Machine-learning estimates, not calculations

Ge (space group Fd-3m), interstitial K atom in charge state +1, diamond-cubic by ML-HSE06 => diffusion barrier 1.35 eV
rutile TiO2, Sc replacing a Ti atom paired with W in place of one Ti atom by ML-HSE06 => fixed-charge binding energy (q = +1) 0.18 eV
fluorite CaF2, B on Ca's site next to interstitial Mn by surrogate HSE06 => fixed-charge binding energy for B_Ca(+1) + Mn_i(+3) → B_Ca–Mn_i(+4) 0.41 eV
zinc-blende AlAs (space group F-43m), Ga in place of one As atom next to a H interstitial by ML-estimated HSE06 => neutral complex dissociation energy 2.03 eV
monoclinic HfO2 (space group P21/c), nearest-neighbor pair of substitutional Ta on the Hf sublattice and Ag in place of one Hf atom by ML-estimated HSE06 (remark: shallow levels aren't counted) => transition level above valence band (0/-1) 1.5 eV
zinc-blende ZnS (space group F-43m), chlorine replacing a sulfur atom next to scandium substituting for zinc by surrogate HSE06 => binding energy (positive if they attract) (Cl_S(+1) + Sc_Zn(0) → Cl_S–Sc_Zn(+1)) 0.33 eV
MgO, La_Mg–V_Mg complex in charge state -1, rock-salt by ML-HSE06 => diffusion barrier 2.96 eV
Al2O3, Cr in interstitial configuration, q = +2, corundum by surrogate r2SCAN => long-range migration barrier 3.7 eV